Estimated by a model fitted to DFT

Hf0.5Zr0.5O2 in hafnia's polar orthorhombic form, with Hf and Zr in alternate (001) planes, Ga atom occupying an O site next to substitutional Mn on the Zr sublattice by surrogate HSE06 => binding energy with the Fermi level at the host's own trapped hole's level 0.21 eV
InP, Sn on the In site adjacent to vanadium at an interstitial site by surrogate HSE06 => binding energy (positive if they attract) (Sn_In(+1) + vanadium_i(0) → Sn_In–vanadium_i(+1)) 0.14 eV
beta-SiC, Au substituting for C next to P substituting for Si by estimated HSE06 => fixed-charge binding energy (q = -2) 2.29 eV
cubic GaAs, F on As's site next to Se on As's site by ML-HSE06 => fixed-charge binding energy (q = +3) -0.37 eV
rutile SnO2 (P42/mnm), single Ti atom replacing Sn directly beside a single Be atom replacing Sn by ML-HSE06 => binding energy when E_F lies at the valence band's top 0.43 eV
polar orthorhombic HfO2, Ti substituting for Hf next to Co at an interstitial site by ML-estimated HSE06 => reaction energy gain for Ti_Hf(0) + Co_i(+1) → Ti_Hf–Co_i(+1) 0.41 eV
Si-I, interstitial Cl and the Fe_i defect on neighbouring sites by ML-predicted HSE06 => association energy for Cl_i(+1) + Fe_i(0) → Cl_i–Fe_i(+1) 0.61 eV
2H-AlN, Hf on Al's site next to Re on Al's site by estimated HSE06 => energy released by the reaction Hf_Al(-1) + Re_Al(-1) → Hf_Al–Re_Al(-2) 1.16 eV
α-Al2O3, nearest-neighbor pair of a H interstitial and Sn on the Al site by ML-predicted HSE06 => pair binding energy for a Fermi level at the valence band's top -0.33 eV
α-GaN, C_i defect and an empty N lattice site side by side by ML-estimated HSE06 => binding energy of the pair in charge state -1 2.94 eV
β-Si3N4, O atom at an interstitial site beside substitutional In on the Si sublattice by estimated HSE06 => binding energy of the -3 complex -0.78 eV
litharge-type SnO, S_O substitutional defect adjacent to a single N interstitial by estimated HSE06 => binding energy (positive if they attract) (between neutral defects) 0.09 eV
hexagonal BN, F_N-Mn_B complex by ML-predicted HSE06 => binding energy (positive if they attract) (F_N(-1) + Mn_B(-1) → F_N–Mn_B(-2)) 2.46 eV